# Learned estimates of DFT results for possibly hypothetical materials

formula; space group; method; resistivity times mean free path along worst axis [×10⁻¹⁶ Ω m²]
Sc6CGe3; P21/c, No. 14; ML-r2SCAN; 58
Ho2Co3Ni4Ge10Pt3; I4mm, No. 107; ML-r2SCAN; 44
PdZr2; Fmmm, No. 69; ML-r2SCAN; 15
Al4Ta3Mn; P4/mmm, No. 123; ML-r2SCAN; 21